Estimated by a model fitted to DFT

formula  space group  system  method  remark  result
polar orthorhombic HfO₂  Pca2₁, No. 29  Mn–S complex (Mnᵢ–S(O))  ML-predicted HSE06  shallow levels aren't counted  transition level below conduction band (0/-1) 1.56 eV
diamond cubic Si  Fd-3m  interstitial Mn next to interstitial Si  estimated HSE06  shallow levels aren't counted  transition level below conduction band (+1/0) 0.23 eV